Machine-learning estimates, not calculations

Calculations on the YAlO3(010) (orthorhombic perovskite structure)–CuPd(110) interface with ML-predicted r2SCAN+rVV10 (remark: this method failed a lab check: a work of adhesion's change between two substrates) yield a work of separation of 1.9 J/m².
Calculations on Pm-3m TmAu(110) on R-3c CaCO3(0001) with ML-predicted r2SCAN+rVV10 (remark: this method failed a lab check: work of separation) yield a work of separation of 1.04 J/m².
With ML-predicted r2SCAN+rVV10, we obtain for Zr9S2(001) [I41/amd] grown on NbP(001) [I41md] a work of separation of 4.17 J/m².
Calculations on Fm-3m ZrN(100) on Fm-3m Co2FeAl(100) with ML-predicted r2SCAN+rVV10 yield a work of separation of 2.84 J/m².
With ML-predicted r2SCAN+rVV10, we obtain for Ac(111) [Fm-3m] grown on FePt(001) [P4/mmm] a work of separation of 3.24 J/m².
Calculations on NbC(100) [Fm-3m] grown on RuAl(110) [Pm-3m] with ML-predicted r2SCAN+rVV10 yield a work of separation of 3.16 J/m².
With ML-predicted r2SCAN+rVV10, we obtain for Bi2Ru2O7(100) [Fd-3m] grown on Sr3SiO(010) [Pnma] (remark: this method failed a lab check: work of separation) a work of separation of 2.65 J/m².
Calculations on Re(0001) [P63/mmc] grown on V2AlC(0001) [P63/mmc] with ML-predicted r2SCAN+rVV10 yield a work of separation of 5.88 J/m².
With ML-predicted r2SCAN+rVV10, we obtain for PdSb2(111) [Pa-3] grown on AlTi4N3(0001) [P63/mmc] a work of separation of 3.46 J/m².
With ML-predicted r2SCAN+rVV10, we obtain for LuPd(110) [Pm-3m] grown on Si(111) [Fd-3m] (remark: this method failed a lab check: work of separation) a work of separation of 3.14 J/m².
With ML-predicted r2SCAN+rVV10, we obtain for Fm-3m Na2Se(111) on C2/m Sc2Si2O7(010) a work of separation of 1.17 J/m².
Calculations on P63/mmc Os(10-11) on I4/mcm W5Si3(110) with ML-predicted r2SCAN+rVV10 yield a work of separation of 6.01 J/m².